Estimates, from a fitted model

# ML-estimated bandgap [eV]; ML-estimated thermal conductivity [W/mK]; ML-estimated bulk modulus [GPa]; ML-estimated volume per atom [Å³]
AuPO₄: 2.65 7.2 26.8 14.07
BaCdSe₂: 2.29 0.95 40.5 29.9
Ba(NaSe)2: 3.17 2.58 30.1 29.4
Cd0.99Zn0.01P4: 1.00 2.63 61 20.6
RbNaNbOF₅: 5.08 0.97 28.3 16.49
AsBi(SO₄)₂: 3.93 1.47 36.6 13.91
C₁₁.₉₇O₀.₀₃H₇Cl₃: 2.29 3.40 9.8 12.01
ScYW₂O₉: 3.89 2.78 129 12.62